Formula	Space group	System	Method	Remark	E_vac − E_VBM [eV]
CsBaNbSe4(100) surface	P2_1/m	from the bulk band edges	ML-HSE	-	5.18
Cu2LaCrO4(10-10) surface	P-3m1	from the bulk band edges	ML-r²SCAN+U	-	4.47
Zr3Sn2S8(31-1) surface	C2/m	from the bulk band edges	ML-r²SCAN	-	5.53
Al2SnS4	P4/n	(111) surface, from the bulk band edges	ML-HSE	-	6.11
CsAg2I2F(001) surface	Pbcm	from the bulk band edges	ML-r²SCAN	-	5.34
PbSrF5(111) surface	Ia-3	from the bulk band edges	ML-HSE	-	8.08
Mg4N2S(001) surface	Cmcm	from the bulk band edges	ML-HSE	-	4.71
Ge4W2Te9	C2/c	(100) surface, from the bulk band edges	ML-r²SCAN+U	-	4.85
Li2TeSiO4(110) surface	Pmn2_1	from the bulk band edges	ML-r²SCAN+U	-	5.65
SrV3PO9(100) surface	P2_1	from the bulk band edges	ML-r²SCAN+U	-	5.75
PtPSe3(001) surface	C2/m	from the bulk band edges	ML-r²SCAN+rVV10	-	5.45
Dy2NiReO6(010) surface	P2_1/c	from the bulk band edges	ML-r²SCAN	4f levels left out	4.61
Tm2OS2(10-2) surface	P2_1/c	from the bulk band edges	ML-HSE	4f levels left out	6.29
K2SnSi6O15(010) surface	P-1	from the bulk band edges	ML-r²SCAN	-	6.98
KGeTaO5(100) surface	C2/c	from the bulk band edges	ML-r²SCAN	-	6.81
NaSbTeO5	P-1	(10-1) surface, from the bulk band edges	ML-r²SCAN	-	5.76
Ba3Sc(BO3)3	R-3	(10-11) surface, from the bulk band edges	ML-r²SCAN	-	5.86
Na3CaMnN3(10-14) surface	R-3	from the bulk band edges	ML-r²SCAN	-	2.34
TlAl3Sb4	P-43m	(210) surface, from the bulk band edges	ML-r²SCAN	-	4.78
CdIrF6	R-3	(11-20) surface, from the bulk band edges	ML-r²SCAN	-	7.48
CsW(O2)F5(021) surface	Cm	from the bulk band edges	ML-r²SCAN+rVV10	-	7.39
Gd3BiO6(02-21) surface	R-3	from the bulk band edges	ML-HSE	-	4.52
Tl3MoF6(01-12) surface	R-3	from the bulk band edges	ML-r²SCAN+U	-	4.92
Mg2Zn3(HPO4)2(PO4)2(10-1) surface	P2_1/c	from the bulk band edges	ML-HSE	-	8.79